Mo-terminated Mo3Si(110) covered by Au(001); ML-r2SCAN+rVV10; interfacial separation 1.72 Å
RuO2(101) covered by Re(0001); ML-r2SCAN+rVV10; interfacial separation 1.35 Å
N-terminated tungsten carbide-type TaN(0001) covered by Fe(110); ML-r2SCAN+rVV10; interfacial separation 1.48 Å
Ta-terminated tungsten carbide-type TaN(0001) covered by Pt(001); ML-r2SCAN+rVV10; interfacial separation 2.13 Å
Si-terminated CoSi(111) covered by TiN(001); ML-r2SCAN+rVV10; interfacial separation 1.63 Å
LiTaO3(11−20) covered by V(110); ML-r2SCAN+rVV10; interfacial separation 1.28 Å
LiAlO2(100) covered by TiAl(101); ML-r2SCAN+rVV10; interfacial separation 2.13 Å
Ag(111) on CaZrO3(001) (orthorhombic perovskite structure); ML-r2SCAN+rVV10; interfacial separation 2.25 Å
Mo2N(100) covered by Pb(001); ML-r2SCAN+rVV10; interfacial separation 2.43 Å
bixbyite-type In2O3(110) covered by Zr(0001); ML-r2SCAN+rVV10; interfacial separation 1.15 Å
ReO3(110) covered by AgMg(110); ML-r2SCAN+rVV10; interfacial separation 1.06 Å
ReB2(11−20) covered by Nb(110); ML-r2SCAN+rVV10; interfacial separation 1.89 Å
Y2O3(110) covered by Ag(111); ML-r2SCAN+rVV10; interfacial separation 2.46 Å
V-terminated SrVO3(001) covered by Ag(111); ML-r2SCAN+rVV10; interfacial separation 2.53 Å
NaTaO3(120) covered by Cu3Au(111); ML-r2SCAN+rVV10; interfacial separation 1.85 Å
TiAl-terminated Ti3AlC(001) covered by Bi(0001); ML-r2SCAN+rVV10; interfacial separation 2.35 Å